Every entry in this file is a machine-learned estimate of what the listed functional would return, not a calculated or measured result. Some random noise has been added.

In this work, the interface segregation energy (referenced to the dopant inside the semiconductor, negative if the best interface site attracts it) for a substitutional Ge atom located at the Si(110)/In boundary (remark: an idealized interface) at the ML-DFT-r2SCAN level is -0.15 eV.
The entry for B on a host lattice site where RhSi meets SiGe(100) (remark: an idealized interface) records the ML-DFT-r2SCAN interfacial segregation energy (energy at the preferred interface site, taking the semiconductor interior as zero) as -0.35 eV.
Within ML-DFT-r2SCAN, the interface segregation energy (referenced to the dopant inside the semiconductor, negative if the best interface site attracts it) for the Cd/SiGe(110) heterointerface hosting the Fe_i defect (remark: an idealized interface) comes to -0.6 eV.
Entry for interstitial C where ZrRh3 meets Ge(110) (remark: an idealized interface): ML-DFT-r2SCAN segregation energy per dopant atom = about -1.9 eV.
This section concerns Li at an interstitial site at the interface of Dy0.6Hf0.4O1.7 on SiGe3(001) (remark: an idealized interface; a learned potential made the glass), whose interfacial segregation energy (energy at the preferred interface site, taking the semiconductor interior as zero) in ML-DFT-r2SCAN is -2.5 eV.
Result for a single Zr interstitial at the junction of Mo3Si and Ge(111) (remark: an idealized interface), ML-DFT-r2SCAN level, segregation energy (dopant energy at the best interface site minus that inside the semiconductor): about -2.80 eV.
The ML-DFT-r2SCAN functional places the segregation energy (negative when the best interface site is more stable than a site inside the semiconductor) for an interstitial Hf atom at the interface between YCu2 and SiGe(100) (remark: an idealized interface) at -3.0 eV.
Our ML-DFT-r2SCAN estimate of the segregation energy (minimum dopant energy over interface sites minus its energy within the semiconductor) for one Nb atom in an interstitial position where Pt2Sn3 meets Si(111) (remark: an idealized interface) is -2.4 eV.
Using ML-DFT-r2SCAN, we find that the interface segregation energy (referenced to the dopant inside the semiconductor, negative if the best interface site attracts it) for an extra B atom between lattice sites at the junction of NiGa and Si(111) (remark: an idealized interface) is -3.3 eV.
ML-DFT-r2SCAN predicts the dopant segregation energy (positive if the dopant prefers the semiconductor interior to every interface site) for one Au atom in an interstitial position at an interface site in the Gd3Si5/Ge(110) stack (remark: an idealized interface) to be -3.3 eV.
In ML-DFT-r2SCAN, the dopant segregation energy associated with a single Mn interstitial at the plane of contact between Al0.6Ti0.4O1.7 and Si(100) (remark: an idealized interface; a learned potential made the glass) is about 0.2 eV.
The ML-DFT-r2SCAN number for the segregation energy (dopant energy at the best interface site minus that inside the semiconductor) of the Li_i defect placed at the PrYO3-on-Ge(100) interface (remark: an idealized interface; a learned potential made the glass) is -2.1 eV.
In ML-DFT-r2SCAN, the energy of segregation (dopant at the optimal interface site minus dopant in the semiconductor) associated with interstitial Al at the buried interface of CuGa2-covered Ge(110) (remark: an idealized interface) is -2.1 eV.
